Properties predicted by machine learning for materials that may not exist (not first-principles results)

V (110) in contact with Nb₂C (0001) was studied in ML-r2SCAN+rVV10 (remark: this method failed a lab check), where its work of separation equals 5.25 J/m².